Properties predicted by machine learning for real and hypothetical materials (not simulated directly):

Calculations on TiHf<sub>6</sub>Ba<sub>16</sub>Ge<sub>9</sub>N<sub>32</sub>(0 0 1) surface (C2/m, no. 12) with ML-r²SCAN yield a specific surface energy of 0.7 J/m^2.
Calculations on SnSbF<sub>5</sub> (Cc, no. 9) with ML-r²SCAN yield an estimated bandgap of 4.3 eV.
Calculations on the cubic C(110)/RbTbSe<sub>2</sub>(10-14) heterojunction with ML-r²SCAN+rVV10 with HSE06 band edges (remark: 4f levels left out) yield a ΔE<sub>v</sub> (film relative to the substrate) of -0.4 eV.
With ML-r²SCAN+U+rVV10, we obtain for Cr<sub>2</sub>K<sub>3</sub>Br<sub>9</sub> (P6<sub>3</sub>/mmc, no. 194) an effective mass of electrons of 2.7 mₑ.
With an ML model of a dielectric-dependent hybrid+SOC, we obtain for β-Al0.25In0.25Ga1.5O3/β-Al1.25Ga0.75O3 on β-Ga2O3(001) (remark: this method failed a lab check) a ΔE<sub>c</sub> (second layer relative to the first layer) of 1.1 eV.
Calculations on Sc<sub>2</sub>Ba<sub>6</sub>B<sub>4</sub>O<sub>15</sub> (P2/c, no. 13) with ML-r²SCAN yield an ion-clamped dielectric constant (r²SCAN) of 3.5.
Calculations on Te<sub>5</sub>H<sub>4</sub>Se<sub>5</sub>Br<sub>2</sub>Cl<sub>2</sub> (Cmc2<sub>1</sub>, no. 36) with ML-rev-vdW-DF2 yield an estimated bandgap of 0.9 eV.
With ML-r²SCAN, we obtain for TcPuB<sub>4</sub>(1 0 0) surface (Pbam, no. 55) a specific surface energy of 2.8 J/m^2.
Calculations on Nd<sub>5</sub>NSe<sub>4</sub>(0 0 1) surface (C2/m, no. 12) with ML-r²SCAN yield a work function Φ of 3.0 eV.
With ML-r²SCAN+rVV10, we obtain for rhombohedral InSe(0001) on PtS<sub>2</sub>(0001) (remark: this method failed a lab check) an ideal work of separation of 0.3 J/m^2.
With ML-r²SCAN, we obtain for Nd<sub>2</sub>O<sub>2</sub>Se (neodymium oxyselenide) (I4/mmm, no. 139) an effective hole mass of 0.7 mₑ.
Calculations on CuSc<sub>3</sub>N(0 1 -1) surface (P1, no. 1) with ML-r²SCAN yield a specific surface energy of 1.5 J/m^2.
With ML-r²SCAN, we obtain for Pt<sub>2</sub>Ho<sub>3</sub>(3 1 -2) surface (C2/m, no. 12) a work function Φ of 3.3 eV.
With ML-r²SCAN, we obtain for S solute in Ti at 850 K a grain boundary segregation free energy of -0.5 eV.
With ML-r²SCAN, we obtain for ZnAsTe (P2<sub>1</sub>3, no. 198) a modulus of rigidity of 24 GPa.
With ML-r²SCAN+rVV10 with HSE06 band edges, we obtain for the SrTiO<sub>3</sub>(110)/Y<sub>2</sub>Si<sub>2</sub>O<sub>7</sub>(010) heterojunction a ΔE<sub>v</sub> (film relative to the substrate) of 0.2 eV.
Calculations on CuLi<sub>2</sub>Ge (F-43m, no. 216) with ML-r²SCAN+rVV10 yield a bulk modulus B of 71 GPa.
Calculations on Li<sub>i</sub> in ZrMgN<sub>2</sub> (R-3m, no. 166) (in the growth that favours it most) with ML-r²SCAN with HSE06 band edges (remark: further charges may be stable) yield an E<sub>form</sub> (E<sub>F</sub> at midgap) of 0.9 eV.
Calculations on the Sr<sub>0.5</sub>Pb<sub>0.5</sub>SnO<sub>3</sub>/LaScO<sub>3</sub> heterojunction (substrate: Ba<sub>0.5</sub>Sr<sub>0.5</sub>HfO<sub>3</sub>(001)) with an ML model of a dielectric-dependent hybrid+SOC (remark: this method failed a lab check) yield a ΔE<sub>v</sub> (first layer relative to the second layer) of 0.4 eV.
With an ML model of a learned potential, we obtain for melt-quenched amorphous SiO<sub>2</sub>–La<sub>2</sub>O<sub>3</sub>–SrO (75.1 mol% SiO<sub>2</sub>, 10.5 mol% La<sub>2</sub>O<sub>3</sub>, 14.4 mol% SrO) a mass per unit volume of 3.4 g/cm³.
With ML-r²SCAN, we obtain for Nb9AuGe2 (P4/mmm) a Drude plasma energy ħΩ_p of 3.2 eV.
Calculations on melt-quenched amorphous SiO<sub>2</sub>–PbO–HfO<sub>2</sub> (57 mol% SiO<sub>2</sub>, 33 mol% PbO, 10 mol% HfO<sub>2</sub>) with ML-r²SCAN with HSE06's shift (remark: a learned potential made the glass; this method failed a lab check) yield an estimated Tauc gap of 4.4 eV.
With ML-HSE06, we obtain for Cs3K13Li2Ag3Te3Br15 (Cc) an estimated bandgap of 2.8 eV.
With ML-r²SCAN+U, we obtain for CrSnCu<sub>2</sub>O<sub>4</sub> (P-3m1, no. 164) an effective mass of electrons of 0.7 mₑ.